Machine-learning estimates, not calculations

With surrogate r²SCAN+rVV10, we obtain for P-6m2 MoP(10-11) on P63/mmc NiAs(10-10) a work of separation of 2.24 J/m².